Task: estimate the ML-r2SCAN result for triclinic Na7ZnAlSi3O12 in P1 (calculated at 300 K).
Answer: isotopically pure lattice thermal conductivity 2.43 W/(m K)

Task: estimate the ML-r2SCAN result for Rb2CaV2O7 in P21/c (at 300 K).
Answer: isotopically pure lattice thermal conductivity 0.77 W/(m K)